A Cu substitutional on Mg in MgGe2O5 in P-1 (in the growth environment that most promotes this defect) was studied in ML-r²SCAN with HSE06 band edges (remark: further charges may be stable), where its defect formation enthalpy with the Fermi energy at midgap equals 0.25 eV. Within ML-r²SCAN with HSE06 band edges, a Si substitutional on Al in ordered In0.75Al0.25P in P-43m (in the growth environment that most promotes this defect) (remark: further charges may be stable) is found to have a defect formation enthalpy with the Fermi energy at midgap of 0.12 eV.